Estimated by a model fitted to DFT

formula & method & remark & result \\
\hline
Re(0001) (P6$_{3}$/mmc)/SrHg(110) (Pm-3m) & surrogate r2SCAN+rVV10 & - & work of separation per unit area 2.34 J/m2 \\
interface between Mo(110) and CoSi$_{2}$(110) & surrogate r2SCAN+rVV10 & this method has passed no lab check, and failed one on pairs that react & interface separation energy 4.4 J/m2 \\